Rough figures, taken from calculations and perturbed at random.

Modelling the oxygen vacancy complexed with substitutional hafnium on the indium site (V_O–Hf_In) in cubic In2O3 with approximate DFT (r2SCAN), one finds that the energy of the lowest-lying structure found with net charge +3 and pair distance 3.83 Å, referenced to the closest pair is about -0.35 eV.
For Au migration by the interstitial mechanism in HfSiO4 (I41/amd, zircon-type, charge +1), the Em along [0 0 1] at the approximate DFT (r2SCAN) level of theory is 0.01 eV.
When Ge on (111) Si with In substitution for either Ge or Si at the interface (1.95 x 10^14 cm^-2) is treated with approximate DFT (r2SCAN), the impurity energy at the interface relative to the Si interior is about -0.43 eV.
Result for the Al0.875Ga0.125As0.9375Sb0.0625/AlGaAs (Al content 68.75%) interface grown on GaAs(110), approximate HSE06+SOC level, electron barrier from Al0.875Ga0.125As0.9375Sb0.0625 into Al0.6875Ga0.3125As: about 0.1 eV.
For the F-43m cadmium selenide (100)/I-42m Cu2HgSiTe4 (001) heterojunction, the electron barrier from Cu2HgSiTe4 into CdSe expected from approximate r2SCAN+rVV10 with HSE06 band edges is about 0.56 eV.
Note on P4/mmm platinum manganese (110) on top of I4/mmm neodymium oxytelluride (102) (remark: this method failed a lab check: work of separation): interfacial work of separation with approximate r2SCAN+rVV10 is 1.13 J m⁻².
The short answer is that the approximate DFT (r2SCAN) energy of segregation per defect for the Σ5(210) boundary of copper with its most spacious atomic site left vacant in a cell enlarged by a factor of 2 is 0.28 eV.
The approximate hybrid DFT (HSE06) data give the pair binding energy (neutral defects, energy released on pairing) for substitutional yttrium on the zirconium site complexed with substitutional titanium on the hafnium site (Y_Zr–Ti_Hf) in monoclinic ordered Hf0.5Zr0.5O2 (Pc, chemically ordered alloy) as about 0.27 eV.
Entry for GaAs0.4375Sb0.5625/GaSb on GaSb(110): approximate HSE06+SOC hole barrier from GaAs0.4375Sb0.5625 into GaSb = -0.12 eV.
Estimated electron barrier from In2O3 into Ba2ZnBi2 for Ibam Ba2ZnBi2(010) on Ia-3 In2O3(100) (approximate r2SCAN+rVV10 with HSE06 band edges): 0.87 eV.
For the hole barrier from Hg0.375Mg0.625S into Hg0.625Zn0.25Mg0.125S for the HgMgS (Hg content 37.5%)/Hg0.625Zn0.25Mg0.125S interface grown on GaAs(001), the approximate HSE06+SOC value is about -0.4 eV.
Estimated max. ETS over solute jumps for diffusion of the Y_Ti-V_Ti complex in anatase TiO2 (I4_1/amd, q=-5) (remark: The guest and the vacancy have formal charges of one sign, so they may repel, and be kept together only by the definition) (approximate DFT (r2SCAN)): 2.12 eV.
For the Cu host with Mn solute at T = 900 K, we find the approximate DFT (r2SCAN) free energy of grain boundary segregation to be about -0.1 eV.
The approximate DFT (r2SCAN) value of the free energy of grain boundary segregation for the Ti host with Tl solute at T = 600 K is 0.10 eV.
Result for substitutional oxygen on the nitrogen site complexed with substitutional magnesium on the aluminum site (O_N–Mg_Al) in AlN, approximate hybrid DFT (HSE06) level, pair binding energy (neutral defects, energy released on pairing): about 5.84 eV.
The free energy of grain boundary segregation that approximate DFT (r2SCAN) assigns to As in Cu at 800 K is -0.9 eV.
The approximate hybrid DFT (HSE06) data give the migration energy in the (0 0 1) plane for iron interstitial migration in hexagonal BN (P6_3/mmc, q=0, unpaired electrons: 2) as 0.7 eV.
